At the ML-r2SCAN level, a (111)-oriented spinel magnesium scandium sulfide surface (from the bulk band edges) shows an IP of 5.44 eV.

According to ML-HSE06, a (001)-oriented BeNaAs surface (space group No. 5) (from the bulk band edges) has an IP of 2.52 eV.